# Neural-network predictions for real and hypothetical materials (not simulated directly)

[ML-r²SCAN+rVV10 with HSE06 band edges] F-43m CdTe(110) on Fd-3m Ge(110), fit 2: valence band lineup (CdTe measured from Ge) = -1.08 eV
[ML-r²SCAN+rVV10 with HSE06 band edges] Ba2PbO4(112)/BiPO4(10-10) heterointerface: valence band lineup (Ba2PbO4 measured from BiPO4) = 0.83 eV
[ML-r²SCAN+rVV10 with HSE06 band edges] MgI2(0001)/ZnCN2(110) heterointerface: valence band lineup (MgI2 measured from ZnCN2) = 0.52 eV
[ML-r²SCAN+rVV10 with HSE06 band edges] Fm-3m LiI(100) on P21/c As2Se3(010): valence band lineup (LiI measured from As2Se3) = -0.47 eV
[ML-r²SCAN+rVV10 with HSE06 band edges] ZnGa2Se4(100)/Zn2SnO4(001) [spinel (100)] heterointerface: valence band lineup (ZnGa2Se4 measured from Zn2SnO4) = -0.01 eV
[ML-r²SCAN+rVV10 with HSE06 band edges] CaCN2(11-20)/LaTaO4(100) heterointerface: valence band lineup (CaCN2 measured from LaTaO4) = 1.84 eV
[ML-r²SCAN+rVV10 with HSE06 band edges] MoSe2(0001)/cubic GeTe(110) heterointerface: valence band lineup (MoSe2 measured from GeTe) = -0.76 eV
[ML-r²SCAN+rVV10 with HSE06 band edges] C2/m Zn2V2O7(021) on Fm-3m Rb2Te(110): valence band lineup (Zn2V2O7 measured from Rb2Te) = -2.55 eV
[ML-r²SCAN+rVV10 with HSE06 band edges] CaGa2As2(10-14)/CaTiO3(001) heterointerface: valence band lineup (CaGa2As2 measured from CaTiO3) = 4.32 eV
[ML-r²SCAN+rVV10 with HSE06 band edges] P-31m PbSb2O6(10-11) on P3221 SiO2(10-10): valence band lineup (PbSb2O6 measured from SiO2) = 1.60 eV
[ML-r²SCAN+rVV10 with HSE06 band edges] Rb3AuO(110)/Ca2PI(10-14) heterointerface: valence band lineup (Rb3AuO measured from Ca2PI) = -0.33 eV
[ML-r²SCAN+rVV10 with HSE06 band edges] BaAgP(0001)/CuGaSe2(101) heterointerface, coincidence cell 2: valence band lineup (BaAgP measured from CuGaSe2) = 1.18 eV
[ML-r²SCAN+rVV10 with HSE06 band edges] Y6WO12(11-20)/CdTe(110) heterointerface: valence band lineup (Y6WO12 measured from CdTe) = -1.36 eV
[ML-r²SCAN+rVV10 with HSE06 band edges] LaOF(001)/BP(100) heterointerface: valence band lineup (LaOF measured from BP) = -2.22 eV
[ML-r²SCAN+rVV10 with HSE06 band edges] ZnGa2O4(111)/rhombohedral InSe(0001) heterointerface: valence band lineup (ZnGa2O4 measured from InSe) = -0.31 eV
[ML-r²SCAN+rVV10 with HSE06 band edges] Cmme Pb2OClF(001) on R-3m SrCN2(01-12): valence band lineup (Pb2OClF measured from SrCN2) = -1.26 eV